C5H12MnN2O9 (P-1) by ML-r²SCAN+U => highest longitudinal phonon frequency at gamma 3607 cm-1